Estimated by a model fitted to DFT

1. ZnTe(110) with a Mn₂Au(001) overlayer: ML-r2SCAN+rVV10 (remark: this method failed a lab check: work of separation) work per unit area to separate the interface into two free surfaces 1.4 J/m2
2. MoSi₂(001) with a TiRe(111) overlayer: ML-r2SCAN+rVV10 work per unit area to separate the interface into two free surfaces 5.4 J/m2